Machine-learning estimates, not calculations

crystal	theory	work of separation [J m⁻²]
LaSe(100)/LaB₆(111) interface	estimated r2SCAN+rVV10	1.16
TiSi₂(010) (Cmcm)/In(110) interface	estimated r2SCAN+rVV10	1.86